Values estimated by a neural network (not first-principles results):

TiIr3 contact on Cd2SeTe(001) by ML-r2SCAN with HSE06 band edges (remark: this method failed a lab check) → electron injection barrier 0.21 eV
ScCo on Si(001), with segregated Ca by ML-r2SCAN with HSE06 band edges (remark: this method failed a lab check) → electron injection barrier 0.14 eV
LaTe contact on ZnTe(001) by ML-r2SCAN with HSE06 band edges (remark: this method failed a lab check) → electron injection barrier 0.96 eV
BaSi on F-terminated diamond(001) by ML-r2SCAN with HSE06 band edges (remark: this method failed a lab check) → electron injection barrier 0.34 eV
ErAu on AlGaN2(0001) by ML-r2SCAN with HSE06 band edges (remark: this method failed a lab check; 4f levels left out) → electron injection barrier 1.66 eV
YGe contact on GaAs(001) by ML-r2SCAN with HSE06 band edges (remark: this method failed a lab check) → electron injection barrier 0.37 eV
BeCo contact on diamond(001) by ML-r2SCAN with HSE06 band edges (remark: this method failed a lab check) → electron injection barrier 4.28 eV
IrSn on CdSe(10-10) by ML-r2SCAN with HSE06 band edges (remark: this method failed a lab check) → electron injection barrier 0.03 eV
AuSn contact on GaN(0001) by ML-r2SCAN with HSE06 band edges (remark: this method failed a lab check) → electron injection barrier 0.96 eV
ScNi contact on Ge(111) by ML-r2SCAN with HSE06 band edges (remark: this method failed a lab check) → electron injection barrier 0.32 eV
TiSb contact on InGaAs2(001) by ML-r2SCAN with HSE06 band edges (remark: this method failed a lab check) → electron injection barrier -0.18 eV
V3Ge contact on Ge(110) by ML-r2SCAN with HSE06 band edges (remark: this method failed a lab check) → electron injection barrier 0.57 eV
ZrSi on α-Ga2O3(0001) by ML-r2SCAN with HSE06 band edges (remark: this method failed a lab check) → electron injection barrier 0.16 eV
IrGe contact on ZnO(000-1) by ML-r2SCAN with HSE06 band edges (remark: this method failed a lab check) → electron injection barrier -0.02 eV
Pd2Ga contact on 3C-SiC(001) by ML-r2SCAN with HSE06 band edges (remark: this method failed a lab check) → electron injection barrier 0.76 eV
Pt3Zn contact on BeTe(001) by ML-r2SCAN with HSE06 band edges (remark: this method failed a lab check) → electron injection barrier 1.97 eV
Ca5Au2 on GaN(0001) by ML-r2SCAN with HSE06 band edges (remark: this method failed a lab check) → electron injection barrier 0.90 eV
NbAl3 contact on AlSb(001) by ML-r2SCAN with HSE06 band edges (remark: this method failed a lab check) → electron injection barrier 0.88 eV
LaCu2 contact on 6H-SiC(0001) by ML-r2SCAN with HSE06 band edges (remark: this method failed a lab check) → electron injection barrier 1.00 eV
Mo3Ge contact on Ge(111) by ML-r2SCAN with HSE06 band edges (remark: this method failed a lab check) → electron injection barrier 0.62 eV
CaAg contact on β-Ga2O3(-201) by ML-r2SCAN with HSE06 band edges (remark: this method failed a lab check) → electron injection barrier -0.22 eV
LaRu2 contact on InAlP2(001) by ML-r2SCAN with HSE06 band edges (remark: this method failed a lab check) → electron injection barrier 0.81 eV
ErGa3 contact on AlAs(110) by ML-r2SCAN with HSE06 band edges (remark: this method failed a lab check; 4f levels left out) → electron injection barrier 0.80 eV
Mo3Si contact on GaSb(110) by ML-r2SCAN with HSE06 band edges (remark: this method failed a lab check) → electron injection barrier 0.31 eV